Learned estimates of DFT results for materials that may not exist (not first-principles results):

ML-r²SCAN with hybrid band edges predicts that Sn0.8Al0.2O1.9 on top of SiGe3 (remark: a learned potential made the glass; this method failed a lab check) has a barrier height for electrons going from SiGe3 to Sn0.8Al0.2O1.9 of -0.70 eV.
ML-r²SCAN with hybrid band edges predicts that Al0.9Ta0.1O1.6 on top of single-layer MoSe2 (remark: a learned potential made the glass; this method failed a lab check) has a barrier height for electrons going from MoSe2 to Al0.9Ta0.1O1.6 of 1.78 eV.
ML-r²SCAN with hybrid band edges gives Nd0.7Hf0.3O1.41N0.16 on top of 4H-SiC (remark: a learned potential made the glass; this method failed a lab check; 4f levels left out) a barrier height for electrons going from 4H-SiC to Nd0.7Hf0.3O1.41N0.16 of 0.18 eV.
ML-r²SCAN with hybrid band edges gives Ho0.7Ti0.3O1.2N0.3 on top of GaN (remark: a learned potential made the glass; this method failed a lab check; 4f levels left out) a barrier height for electrons going from GaN to Ho0.7Ti0.3O1.2N0.3 of 1.05 eV.
ML-r²SCAN with hybrid band edges gives Al0.7P0.3O1.8 on top of Si (remark: a learned potential made the glass; this method failed a lab check) a barrier height for electrons going from Si to Al0.7P0.3O1.8 of 2.41 eV.
ML-r²SCAN with hybrid band edges gives Nd2Ba2O5 on top of 4H-SiC (remark: a learned potential made the glass; this method failed a lab check; 4f levels left out) a barrier height for electrons going from 4H-SiC to Nd2Ba2O5 of -0.40 eV.
ML-r²SCAN with hybrid band edges gives Ta0.9Ga0.1O2.4 on top of GaN (remark: a learned potential made the glass; this method failed a lab check) a barrier height for electrons going from GaN to Ta0.9Ga0.1O2.4 of 1.31 eV.
ML-r²SCAN with hybrid band edges predicts that BeO on top of single-layer MoSe2 (remark: a learned potential made the glass; this method failed a lab check) has a barrier height for electrons going from MoSe2 to BeO of 3.61 eV.
ML-r²SCAN with hybrid band edges gives amorphous Y0.7Sc0.3O1.5 on Ge (remark: a learned potential made the glass; this method failed a lab check) a barrier height for electrons going from Ge to Y0.7Sc0.3O1.5 of 2.59 eV.
ML-r²SCAN with hybrid band edges predicts that Si0.7Al0.3O0.74N0.74 on top of GaP (remark: a learned potential made the glass; this method failed a lab check) has a barrier height for electrons going from GaP to Si0.7Al0.3O0.74N0.74 of 2.29 eV.
ML-r²SCAN with hybrid band edges predicts that amorphous SnO2 on monolayer WSe2 (remark: a learned potential made the glass; this method failed a lab check) has a barrier height for electrons going from WSe2 to SnO2 of -1.85 eV.
ML-r²SCAN with hybrid band edges predicts that HfxSi1−xO2 (x = 0.9) on top of single-layer MoS2 (remark: a learned potential made the glass; this method failed a lab check) has a barrier height for electrons going from MoS2 to Hf0.9Si0.1O2 of 2.35 eV.